Formula; Theory; Remark; Density [g cm⁻³]
a-Ge₃₈Se₄₉Te₁₃; ML-r2SCAN+rVV10; a learned potential made the glass; 4.61